# Estimates from a network trained on simulations for real and hypothetical materials

Task: estimate the ML-r2SCAN meta-GGA result for Ir1 Si3 Y2 (space group P6₃/mmc, No. 194).
Answer: bulk modulus 124 GPa

Task: estimate the ML-r2SCANh result for Al1 In1 Mn1 Se4 (space group I-4, No. 82) (remark: without LO-TO splitting).
Answer: top optical phonon 360 cm⁻¹

Task: estimate the ML-r2SCAN+rVV10 result for non-crystalline (Nb₂O₅)₀.₃₁₉(HfO₂)₀.₅₃₉(Y₂O₃)₀.₀₉₉(SiO₂)₀.₀₄₃ (remark: a learned potential made the glass).
Answer: formation energy -3.31 eV/atom

Task: estimate the ML-HSE06 hybrid DFT result for Co2 O6 Sb1 Sc1 (space group R3, No. 146).
Answer: predicted band gap 3.75 eV

Task: estimate the ML-r2SCAN meta-GGA result for the (100) surface of K2CdH4 (space group Pnma) (from the bulk band edges).
Answer: ionization potential 4.51 eV

Q: What does ML-r2SCAN meta-GGA give for Be15 Cd15 Fe2 S32 (space group I-43m, No. 217)?
A: The energy of formation is -0.93 eV per atom.

Q: What does ML-r2SCAN meta-GGA give for Nd3Ga3B2Ir3Au6 (space group Pnma)?
A: The resistivity at 300 K is 84 μΩ cm.

Q: What does ML-r2SCAN meta-GGA give for the alumina/Sc₃Sb interface (remark: a learned potential made the glass)?
A: The unrelaxed work of separation is 2.89 J/m².

Task: estimate the ML-r2SCAN+rVV10 result for NiAl₂S₄ (2L) (remark: this method failed a lab check).
Answer: work of separation 0.273 J/m²

Task: estimate the ML-r2SCAN meta-GGA result for ZrVMn2 (space group P4/mmm).
Answer: shear modulus 44.7 GPa

Task: estimate the ML-r2SCAN, averaged at 300 K, over all directions result for C₅H₁₂MgN₂O₉ (space group C2/c, No. 15).
Answer: mean hole mass 10.1 mₑ

Q: What does ML-r2SCAN+rVV10 give for a (10-13) slab of La1 Sb3 Y2 (space group P-3m1, No. 164)?
A: The surface energy is 0.96 J/m².

Q: What does an ML model of the study of adsorption in HSE06 (starting from r2SCAN's structures) give for the (110) surface of Sr2HfZrO6 (space group Fm-3m)?
A: The adsorption energy of F by HSE06 is -0.08 eV.

Q: What does ML-HSE06 + SOC give for Al0.375Ga0.625As0.25Sb0.75/In0.1875Al0.8125As0.4375Sb0.5625 on InAs(001) (remark: this method failed a lab check)?
A: The electron barrier from the first layer into the second is 0.21 eV.

Q: What does ML-r2SCAN+rVV10 give for Ag1 Li1 Lu2 Te4 (space group P-4, No. 81)?
A: The predicted band gap is 1.21 eV.

Task: estimate the ML-r2SCAN+rVV10 result for perovskite praseodymium scandate (101) on cubic magnesium stannide (111) (remark: this method failed a lab check).
Answer: work of separation 1.46 J/m²